Estimates for ideal, clean interfaces

FeSn (10-10)/Ir (110) by ML-estimated r2SCAN+rVV10 -> work of separation W_sep 3.64 J/m^2
NdSe (100)/PdGe (011) by ML-estimated r2SCAN+rVV10 -> work of separation W_sep 1.61 J/m^2
MoGe2 (101)/Nb3Au (100) by ML-estimated r2SCAN+rVV10 -> work of separation W_sep 3.89 J/m^2
GaAs (110)/MgSiAs2 (001) by ML-estimated r2SCAN+rVV10 -> work of separation W_sep 1.19 J/m^2
Lu2Ti2O7 (100)/Ca4As2O (001) by ML-estimated r2SCAN+rVV10 -> work of separation W_sep 1 J/m^2
Pd(111) on Ta-ended Ta2N(0001) (ε-Fe2N structure) by ML-estimated r2SCAN+rVV10 (remark: this method has passed no lab check, and failed one on pairs that react) -> work of separation W_sep 5.62 J/m^2
WC (11-20)/La4Ti3O12 (0001) by ML-estimated r2SCAN+rVV10 (remark: this method failed a lab check: work of separation) -> work of separation W_sep 2.42 J/m^2
Mg (10-10)/Ca4P2O (001) by ML-estimated r2SCAN+rVV10 (remark: this method failed a lab check: work of separation) -> work of separation W_sep 0.76 J/m^2
SrBi2O4 (100)/Si (110) by ML-estimated r2SCAN+rVV10 -> work of separation W_sep 0.62 J/m^2
CoSi2 (110) (fluorite structure)/K (110) interface by ML-estimated r2SCAN+rVV10 (remark: this method has passed no lab check, and failed one on pairs that react) -> work of separation W_sep 1.28 J/m^2
ZrO2 (110) (polar orthorhombic hafnia structure)/Ta (110) interface by ML-estimated r2SCAN+rVV10 (remark: this method failed a lab check: a work of adhesion's change between two substrates) -> work of separation W_sep 2.38 J/m^2
P63/mmc Zr(10-11) on R-3m CdCl2(0001) by ML-estimated r2SCAN+rVV10 (remark: this method failed a lab check: work of separation) -> work of separation W_sep 2.01 J/m^2
Im-3m Cs(100) on P63/mmc Zr2N2S(0001) by ML-estimated r2SCAN+rVV10 (remark: this method failed a lab check: work of separation) -> work of separation W_sep 0.71 J/m^2
TiAl (001)/CsPbF3 (100) by ML-estimated r2SCAN+rVV10 (remark: this method failed a lab check: work of separation) -> work of separation W_sep 1.95 J/m^2
Pd4S (100)/As2Te3 (001) by ML-estimated r2SCAN+rVV10 (remark: this method failed a lab check: work of separation) -> work of separation W_sep 2 J/m^2
Tl2O (0001)/CdAs2 (100) by ML-estimated r2SCAN+rVV10 -> work of separation W_sep 0.51 J/m^2
BaPd (010)/Sr3V2O8 (0001) by ML-estimated r2SCAN+rVV10 (remark: this method failed a lab check: work of separation) -> work of separation W_sep 0.88 J/m^2
hexagonal Co (10-11)/Si (111) by ML-estimated r2SCAN+rVV10 (remark: this method failed a lab check: work of separation) -> work of separation W_sep 3.56 J/m^2
TiSi (001) (FeB structure)/V (110) interface by ML-estimated r2SCAN+rVV10 (remark: this method has passed no lab check, and failed one on pairs that react) -> work of separation W_sep 4.16 J/m^2
I4/mcm Fe2B(211) on Pmmn Cu3Sn(100) by ML-estimated r2SCAN+rVV10 -> work of separation W_sep 3.07 J/m^2
Sc4C3 (110)/BaZnF4 (010) by ML-estimated r2SCAN+rVV10 -> work of separation W_sep 1.24 J/m^2
CuAu(101) on HfN(110) (rock salt structure) by ML-estimated r2SCAN+rVV10 (remark: this method has passed no lab check, and failed one on pairs that react) -> work of separation W_sep 3.03 J/m^2
Im-3m Li(110) on R-3m CuInO2(11-20) by ML-estimated r2SCAN+rVV10 (remark: this method failed a lab check: work of separation) -> work of separation W_sep 2.35 J/m^2
Ba2ZnBi2 (110)/TiO2 (110) [P42/mnm] by ML-estimated r2SCAN+rVV10 -> work of separation W_sep 0.83 J/m^2